{"formula": "Cs2NaSc3F12", "sg": "R-3m", "xc": "ML-r2SCAN shifted to the HSE06 gap", "onset of direct absorption at 1 per μm [eV]": 8.89}
{"formula": "CsRbEr2Mg2Cl12", "sg": "P-6m2", "xc": "ML-r2SCAN+rVV10 shifted to the HSE06 gap", "onset of direct absorption at 1 per μm [eV]": 6.55}
{"formula": "Sr2LuSbO6", "sg": "C2/m", "xc": "ML-r2SCAN shifted to the HSE06 gap", "onset of direct absorption at 1 per μm [eV]": 5.97}
{"formula": "NaNH2", "sg": "R3c", "xc": "ML-r2SCAN shifted to the HSE06 gap", "onset of direct absorption at 1 per μm [eV]": 3.73}
{"formula": "NbAsS5", "sg": "P-1", "xc": "ML-r2SCAN+rVV10 shifted to the HSE06 gap", "onset of direct absorption at 1 per μm [eV]": 1.63}
{"formula": "Ca5SrSe6", "sg": "Pmm2", "xc": "ML-r2SCAN shifted to the HSE06 gap", "onset of direct absorption at 1 per μm [eV]": 3.73}
{"formula": "Cs3La2ScSe6", "sg": "C2/m", "xc": "ML-r2SCAN+rVV10 shifted to the HSE06 gap", "onset of direct absorption at 1 per μm [eV]": 3.14}
{"formula": "ordered Sr0.5Ca0.5SnN2", "sg": "R-3m", "xc": "ML-r2SCAN+rVV10 shifted to the HSE06 gap", "onset of direct absorption at 1 per μm [eV]": 2.43}
{"formula": "RbGaSe2", "sg": "I4/mcm", "xc": "ML-r2SCAN shifted to the HSE06 gap+SOC", "onset of direct absorption at 1 per μm [eV]": 3.26}
{"formula": "ordered Mg0.25Cd0.75PbBr6", "sg": "Pca21", "xc": "ML-r2SCAN+U+rVV10 shifted to the HSE06 gap", "onset of direct absorption at 1 per μm [eV]": 1.94}
{"formula": "RbAu2F7", "sg": "C2/c", "xc": "ML-r2SCAN shifted to the HSE06 gap", "onset of direct absorption at 1 per μm [eV]": 4.30}
{"formula": "K4Sn9O20", "sg": "I41/a", "xc": "ML-r2SCAN shifted to the HSE06 gap", "onset of direct absorption at 1 per μm [eV]": 4.20}
{"formula": "Np(SiO3)2", "sg": "P21/c", "xc": "ML-r2SCAN shifted to the HSE06 gap", "onset of direct absorption at 1 per μm [eV]": 3.95}
{"formula": "Pr2MoAl2O9", "sg": "P-1", "xc": "ML-r2SCAN shifted to the HSE06 gap", "onset of direct absorption at 1 per μm [eV]": 4.17}
{"formula": "Te3H12C7S3O7", "sg": "P-1", "xc": "ML-r2SCAN+rVV10 shifted to the HSE06 gap", "onset of direct absorption at 1 per μm [eV]": 2.83}
{"formula": "Sm2Bi2O7", "sg": "P1", "xc": "ML-r2SCAN+U shifted to the HSE06 gap", "onset of direct absorption at 1 per μm [eV]": 2.35}
{"formula": "NaLi2Ca2Ni4F15", "sg": "P1", "xc": "ML-r2SCAN+rVV10 shifted to the HSE06 gap", "onset of direct absorption at 1 per μm [eV]": 6.44}
{"formula": "NaBaBiS3", "sg": "R-3", "xc": "ML-r2SCAN shifted to the HSE06 gap+SOC", "onset of direct absorption at 1 per μm [eV]": 2.09}
{"formula": "NaNbH6", "sg": "P21/c", "xc": "ML-r2SCAN+rVV10 shifted to the HSE06 gap", "onset of direct absorption at 1 per μm [eV]": 3.63}
{"formula": "Ag3La3HfSe8", "sg": "R-3m", "xc": "ML-r2SCAN shifted to the HSE06 gap", "onset of direct absorption at 1 per μm [eV]": 2.46}
{"formula": "P6H36BrN21Cl2", "sg": "P4/mmm", "xc": "ML-r2SCAN+rVV10 shifted to the HSE06 gap", "onset of direct absorption at 1 per μm [eV]": 6.15}
{"formula": "Y2LuO4Br", "sg": "Cmcm", "xc": "ML-r2SCAN shifted to the HSE06 gap", "onset of direct absorption at 1 per μm [eV]": 6.03}
{"formula": "ordered In0.75Al0.25P", "sg": "P-43m", "xc": "ML-r2SCAN shifted to the HSE06 gap", "onset of direct absorption at 1 per μm [eV]": 2.06}
{"formula": "P17H14ClNO2", "sg": "C2", "xc": "ML-r2SCAN+rVV10 shifted to the HSE06 gap", "onset of direct absorption at 1 per μm [eV]": 2.86}